Surrogate-model predictions

| crystal | method | remark | ideal work of separation [J/m²] |
|---|---|---|---|
| Hf2Ge(101) deposited on LaCu2(10-11) | estimated r2SCAN+rVV10 | - | 2.59 |
| Ag2O(100) deposited on Ag2GeO3(001) | estimated r2SCAN+rVV10 | - | 1.58 |
| TiGe2(111) deposited on Nb2AlC(0001) | estimated r2SCAN+rVV10 | - | 3.91 |
| R-3m CdCl2(0001) on R-3m RbSmO2(10-11) | estimated r2SCAN+rVV10 | - | 0.27 |
| NdB6(111) deposited on BaNb4O6(001) | estimated r2SCAN+rVV10 | - | 1.15 |
| Amm2 BaTiO3(100) on P-3m1 La2O2S(01-11) | estimated r2SCAN+rVV10 | - | 1.51 |
| Si2CN4(100) deposited on Bi12SiO20(100) | estimated r2SCAN+rVV10 | - | 1.37 |
| NdScO3(001) deposited on CuGaS2(101) | estimated r2SCAN+rVV10 | - | 1.17 |
| VP(10-10) deposited on NiB(010) | estimated r2SCAN+rVV10 | - | 2.29 |
| Sn(100) deposited on CsAu(110) | estimated r2SCAN+rVV10 | this method failed a lab check: work of separation | 0.7 |
| P63/mmc Ti2AlN(0001) on Pm-3m ScAl3(100) | estimated r2SCAN+rVV10 | - | 3.96 |
| Ti2C(100) deposited on BaAg2(112) | estimated r2SCAN+rVV10 | - | 1.78 |
| Pm-3m PrMg(100) on P4/nmm WO3(001) | estimated r2SCAN+rVV10 | this method failed a lab check: work of separation | 4.08 |
| Sb2Te2Se(0001) deposited on CdAs2(100) | estimated r2SCAN+rVV10 | - | 0.4 |
| LaInO3(010) covered by Ca(001) | estimated r2SCAN+rVV10 | this method failed a lab check: a work of adhesion's change between two substrates | 3.39 |
| Sr2NBr(10-14) deposited on BAs(110) | estimated r2SCAN+rVV10 | - | 0.53 |
| Pm-3m NdZn(100) on Immm CsS(010) | estimated r2SCAN+rVV10 | this method failed a lab check: work of separation | 1.31 |
| OsP2(010) deposited on Sr3P4(110) | estimated r2SCAN+rVV10 | - | 1.17 |
| GaN(11−20) covered by Ta(110) | estimated r2SCAN+rVV10 | this method failed its lab check | 3.2 |
| PtSi(101) deposited on RuB2(110) | estimated r2SCAN+rVV10 | - | 2.9 |
| Pm-3m TmMg(100) on Im-3m Li(100) | estimated r2SCAN+rVV10 | - | 1.46 |
| Ba2BiSbO6(01-12) deposited on AuI(001) | estimated r2SCAN+rVV10 | - | 0.38 |
| CuS(0001) deposited on FeNi3(111) | estimated r2SCAN+rVV10 | - | 2.57 |
| Mn5Ge3(10-10) deposited on WO3(001) | estimated r2SCAN+rVV10 | this method failed a lab check: work of separation | 1.05 |
| ZrO2-terminated BaZrO3(001) covered by CuAu(101) | estimated r2SCAN+rVV10 | this method failed a lab check: a work of adhesion's change between two substrates | 1.08 |
| NdCd(100) deposited on PrAlO3(01-12) | estimated r2SCAN+rVV10 | this method failed a lab check: work of separation | 1.89 |
| TiGa3(001) deposited on PdAs2(100) | estimated r2SCAN+rVV10 | - | 2.45 |
| Cr2AlC(0001) deposited on Nb2O5(100) | estimated r2SCAN+rVV10 | this method failed a lab check: work of separation | 2.64 |
| LiGa(111) deposited on TiIr3(110) | estimated r2SCAN+rVV10 | - | 3.59 |
| VB2(10-12) deposited on ZnAl2Te4(100) | estimated r2SCAN+rVV10 | this method failed a lab check: work of separation | 1.44 |
| TaNi2(001) deposited on W2C(111) | estimated r2SCAN+rVV10 | - | 4.88 |
| Pm-3m MgAu(100) on Pa-3 MgTe2(100) | estimated r2SCAN+rVV10 | this method failed a lab check: work of separation | 1.74 |